Estimates, from a fitted model

At 300 K, BaRuNiAs2 has an ML-estimated electrical resistivity of 99 μΩ·cm.

What's the ML-estimated electrical resistivity of RuCu? It's 43.8 μΩ·cm.